Estimated by a model fitted to DFT

Within surrogate HSE06, substitutional Mg on the Si site adjacent to the Ca_Si substitutional defect in α-quartz SiO2 [P3221] is found to have a binding energy (positive if they attract) (Ca_Si(0) + Mg_Si(0) → Ca_Si–Mg_Si(0)) of 3.9 eV.
As on Hf's site next to Fe on Si's site in hafnon (HfSiO4) was studied in ML-HSE06, where its binding energy (positive if they attract) (As_Hf(+1) + Fe_Si(+2) → As_Hf–Fe_Si(+3)) equals -0.36 eV.
Within estimated HSE06, a complex of lithium substituting for silicon and phosphorus on the silicon site in orthorhombic Si2N2O (remark: shallow levels aren't counted) is found to have a depth of the -2/-4 level below the CBM of 0.29 eV.
A complex of carbon on the boron site and interstitial fluorine in h-BN was studied in ML-HSE06, where its binding energy evaluated at the conduction band's bottom equals 0.15 eV.
Within ML-predicted HSE06, a complex of As replacing a C atom and a N atom at an interstitial site in 4H-SiC (remark: shallow levels aren't counted) is found to have a +1/0 level, VBM-referenced of 1.18 eV.
A single Sn atom replacing Hf paired with a single Be atom replacing Hf at nearest-neighbour distance in monoclinic HfO2 was studied in ML-HSE06 (remark: shallow levels aren't counted), where its ε(+2/+1) above the valence band maximum equals 0.24 eV.
Vacancy-mediated Mg_Ti (V_Ti partner) in C54 TiSi2 was studied in surrogate r2SCAN, where its energy barrier for diffusion (excluding formation) equals 3.77 eV.
Within ML-predicted HSE06, mobile interstitial Sn in charge state 0 in bixbyite In2O3 is found to have a migration barrier of 1.21 eV.
Substitutional Sr on the La site with substitutional F on the O site as its nearest neighbour in hexagonal La2O3 was studied in surrogate HSE06 (remark: shallow levels aren't counted), where its +1/0 level relative to the VBM equals 0.45 eV.
Within ML-estimated HSE06, Al on Mg's site next to interstitial O in MgO [Fm-3m] is found to have a binding energy of the -1 complex of 1.24 eV.
Within estimated HSE06, a complex of N replacing an O atom and a K interstitial in corundum (Al2O3) (remark: shallow levels aren't counted) is found to have a +2/+1 level, VBM-referenced of 1.05 eV.
Li on Zr's site next to Sr on Zr's site in monoclinic ZrO2 [P21/c] was studied in ML-estimated HSE06 (remark: shallow levels aren't counted), where its -3/-5 ionization level above the VBM equals 2.55 eV.
The Pt interstitial in the +2 charge state in rutile GeO2 was studied in ML-estimated r2SCAN, where its activation energy for migration equals 1.21 eV.
Within ML-HSE06, a single B atom replacing Al immediately neighbouring one Ta atom in place of a host Al atom in wurtzite AlN [P63mc] (remark: shallow levels aren't counted) is found to have a -1/-2 thermodynamic level (from VBM) of 5.45 eV.
An extra, interstitial C atom next to a Cu interstitial in zinc-blende ZnSe was studied in surrogate HSE06 (remark: shallow levels aren't counted), where its position of the +2/+1 level above the VBM equals 0.17 eV.
Within ML-estimated HSE06, a single As atom replacing C adjacent to interstitial Mn in diamond is found to have a charge-conserving binding energy for As_C(+1) + Mn_i(+1) → As_C–Mn_i(+2) of -0.65 eV.
Within surrogate r2SCAN, interstitially diffusing Pt in charge state 0 in Sc2O3 [Ia-3] (bixbyite) is found to have a hopping barrier for long-range diffusion of 1.36 eV.
Within estimated HSE06, a single Mo atom replacing Ga adjacent to a vacancy left by a missing Ga atom in β-Ga2O3 [C2/m] is found to have a binding energy (Fermi level at the host's own trapped hole's level) of -1 eV.
The C_i-Li_i pair in Si-I was studied in ML-HSE06 (remark: shallow levels aren't counted), where its ε(+1/0) − E_V equals 0.52 eV.
Pd migration by the interstitial mechanism in GaAs [F-43m] (zinc-blende, charge +2) was studied in ML-estimated r2SCAN, where its long-range migration barrier equals 0.61 eV.
F on O's site next to Sn on La's site in rhombohedral LaAlO3 was studied in surrogate HSE06, where its energy released by the reaction F_O(+1) + Sn_La(+1) → F_O–Sn_La(+2) equals 0.05 eV.
I on N's site next to interstitial H in β-Si3N4 was studied in surrogate HSE06, where its energy lowering upon pairing, I_N(+2) + H_i(+1) → I_N–H_i(+3) equals -1.01 eV.
The nearest-neighbour configuration of In on the Ti sublattice and the Ta_Ti substitutional defect in anatase TiO2 was studied in ML-HSE06, where its complex binding energy for total charge +1 equals 0.01 eV.
Within ML-predicted HSE06, a complex of the Si vacancy and a C interstitial in zinc-blende SiGe (an ordered alloy) is found to have a complex binding energy, v_Si(-2) + C_i(0) → v_Si–C_i(-2) of 2.26 eV.